Values estimated by a neural network (not calculations):

According to an ML model of a dielectric-dependent hybrid + SOC, the interface of SrZrO3 with LaAl0.5Lu0.5O3, (001) orientation, at the in-plane lattice constant of K0.5Ag0.5Ta0.75Sb0.25O3 (remark: this method failed a lab check) has a hole barrier from the first layer into the second of -0.72 eV. At the ML model of a dielectric-dependent hybrid + SOC level, the interface of K0.5Na0.5Nb0.75Sb0.25O3 with AgNb0.25Sb0.75O3, (001) orientation, at the in-plane lattice constant of CaZr0.5Ge0.5O3 (remark: this method failed a lab check) shows a hole barrier from the first layer into the second of -0.87 eV. At the ML model of a dielectric-dependent hybrid + SOC level, the interface of CaZrO3 with Ba0.5Sr0.5TiO3, (001) orientation, at the in-plane lattice constant of BaSn0.25Ti0.75O3 (remark: this method failed a lab check) shows a hole barrier from the first layer into the second of -0.83 eV. According to an ML model of a dielectric-dependent hybrid + SOC, the interface of Sr0.5Ca0.5TiO3 with La0.5Bi0.5ScO3, (001) orientation, at the in-plane lattice constant of SrSnO3 (remark: this method failed a lab check) has a hole barrier from the first layer into the second of -0.49 eV. At the ML model of a dielectric-dependent hybrid + SOC level, Y0.5Bi0.5ScO3/NaNbO3 on Ba0.5Pb0.5GeO3(001) (remark: this method failed a lab check) shows a hole barrier from the first layer into the second of 1.07 eV. According to an ML model of a dielectric-dependent hybrid + SOC, the interface of β-Al0.5In0.25Ga1.25O3 with β-(Al0.25Ga0.75)2O3, (−201) orientation, at the in-plane lattice constant of β-Al1.25In0.5Ga0.25O3 (remark: this method failed a lab check) has a hole barrier from the first layer into the second of 0.14 eV. According to an ML model of a dielectric-dependent hybrid + SOC, the interface of β-Al0.75In0.5Ga0.75O3 with β-AlIn0.25Ga0.75O3, (001) orientation, at the in-plane lattice constant of β-Ga2O3 (remark: this method failed a lab check) has a hole barrier from the first layer into the second of 0.25 eV. At the ML model of a dielectric-dependent hybrid + SOC level, the interface of KTaO3 with Ba0.5Pb0.5SnO3, (001) orientation, at the in-plane lattice constant of La0.5Bi0.5LuO3 (remark: this method failed a lab check) shows a hole barrier from the first layer into the second of 0.07 eV. At the ML model of a dielectric-dependent hybrid + SOC level, the interface of PbHf0.75Sn0.25O3 with CaZr0.5Ge0.5O3, (001) orientation, at the in-plane lattice constant of LaSc0.5Lu0.5O3 (remark: this method failed a lab check) shows a hole barrier from the first layer into the second of 0.96 eV. According to an ML model of a dielectric-dependent hybrid + SOC, the interface of β-(Al0.75In0.25)2O3 with β-(Al0.25Ga0.75)2O3, (001) orientation, at the in-plane lattice constant of β-AlGaO3 (remark: this method failed a lab check) has a hole barrier from the first layer into the second of -0.17 eV. At the ML model of a dielectric-dependent hybrid + SOC level, the interface of β-(Al0.375Ga0.625)2O3 with β-(Al0.625Ga0.375)2O3, (−201) orientation, at the in-plane lattice constant of β-Al1.25In0.5Ga0.25O3 (remark: this method failed a lab check) shows a hole barrier from the first layer into the second of 0.16 eV. According to an ML model of a dielectric-dependent hybrid + SOC, the interface of β-Al0.25In0.25Ga1.5O3 with β-(In0.125Ga0.875)2O3, (010) orientation, at the in-plane lattice constant of β-Al0.25In0.25Ga1.5O3 (remark: this method failed a lab check) has a hole barrier from the first layer into the second of 0.05 eV.